Estimated by a model fitted to DFT

When the antifluorite Na2O(110)/orthorhombic Sr2Nb2O7(010) interface is calculated with ML-estimated r2SCAN+rVV10, the ideal work of separation is 1.35 J/m².